Properties predicted by machine learning for materials that may not exist (not first-principles results)

triclinic Sr3HfAl5MoO14 (P-1) (at T = 300 K) was studied in ML-r2SCAN, where its isotopically pure lattice thermal conductivity equals 4 W/(m K).
Within ML-r2SCAN, triclinic Cs2PbZnO4 (P-1) (at T = 300 K) is found to have an isotopically pure lattice thermal conductivity of 1.0 W/(m K).
Mg7Cd15Sb14As2 (P1) was studied in ML-r2SCAN, where its mean lattice thermal conductivity with one isotope of each element at 300 K by the Boltzmann equation in r2SCAN equals 1.1 W/(m K).
defect pyrochlore NaTaO3 (at T = 300 K) was studied in ML-r2SCAN, where its isotopically pure lattice thermal conductivity equals 3 W/(m K).
Within ML-r2SCAN, MgCdGe2As4 (I-4) is found to have a mean lattice thermal conductivity with one isotope of each element at 300 K by the Boltzmann equation in r2SCAN of 9 W/(m K).
LaMgAuP2 (P3m1) (at 300 K) was studied in ML-r2SCAN, where its isotopically pure lattice thermal conductivity equals 1.6 W/(m K).
orthorhombic ordered BiTe0.5S2.5 (Cmcm) (at T = 300 K) was studied in ML-r2SCAN, where its isotopically pure lattice thermal conductivity equals 1.2 W/(m K).
Within ML-r2SCAN, orthorhombic CaCr2S4 (Pnma) (at T = 300 K) is found to have an isotopically pure lattice thermal conductivity of 7 W/(m K).
GeCr3O8 (P1) (at 300 K) was studied in ML-r2SCAN+U, where its isotopically pure lattice thermal conductivity equals 20 W/(m K).
Within ML-r2SCAN+rVV10, Mg2HgCdSe4 (P-1) (at 300 K) is found to have an isotopically pure lattice thermal conductivity of 1.3 W/(m K).
Within ML-r2SCAN, monoclinic Ba5In3HfTa3O18 (P2_1/c) (temperature: 300) is found to have a mean lattice thermal conductivity with one isotope of each element at 300 K by the Boltzmann equation in r2SCAN of 2.8 W/(m K).
monoclinic HfV3Si3PO18 (P2_1/m) (at T = 300 K) was studied in ML-r2SCAN, where its isotopically pure lattice thermal conductivity equals 2.8 W/(m K).
Within ML-r2SCAN+rVV10, rhombohedral PbSn3Te4 (R3m) is found to have a mean lattice thermal conductivity with one isotope of each element at 300 K by the Boltzmann equation in r2SCAN of 1.2 W/(m K).
cubic Cs4Pb3Ge (P-43n) (at T = 300 K) was studied in ML-r2SCAN+rVV10, where its isotopically pure lattice thermal conductivity equals 0.25 W/(m K).
rhombohedral Ca2NI (R-3m) was studied in ML-r2SCAN+rVV10, where its mean lattice thermal conductivity with one isotope of each element at 300 K by the Boltzmann equation in r2SCAN equals 5 W/(m K).
Within ML-r2SCAN+rVV10, triclinic Ra2ZnSbP (P1) (at T = 300 K) is found to have an isotopically pure lattice thermal conductivity of 1.3 W/(m K).
RbSrBO3 (I41/a) (at 300 K) was studied in ML-r2SCAN, where its isotopically pure lattice thermal conductivity equals 1.3 W/(m K).
orthorhombic Y2TiO5 (Cmcm) was studied in ML-r2SCAN, where its mean lattice thermal conductivity with one isotope of each element at 300 K by the Boltzmann equation in r2SCAN equals 6 W/(m K).
cubic Ba2FeNbO6 (Fm-3m) (at T = 300 K) was studied in ML-r2SCAN+U, where its isotopically pure lattice thermal conductivity equals 6 W/(m K).
Within ML-r2SCAN+rVV10, CsTh2Sb2P (P-3m1) (temperature: 300) is found to have a mean lattice thermal conductivity with one isotope of each element at 300 K by the Boltzmann equation in r2SCAN of 2.8 W/(m K).
Ra2In2O5 (C2/m) (at 300 K) was studied in ML-r2SCAN, where its isotopically pure lattice thermal conductivity equals 2.4 W/(m K).
AlGa2TeS3 (P41212) (at 300 K) was studied in ML-r2SCAN, where its isotopically pure lattice thermal conductivity equals 3.2 W/(m K).
Within ML-r2SCAN, triclinic Li4LaY7V4O24 (P-1) (temperature: 300) is found to have a mean lattice thermal conductivity with one isotope of each element at 300 K by the Boltzmann equation in r2SCAN of 2.4 W/(m K).
Within ML-r2SCAN, monoclinic La6ZnIn2Te11S2 (C2) (at T = 300 K) is found to have an isotopically pure lattice thermal conductivity of 0.7 W/(m K).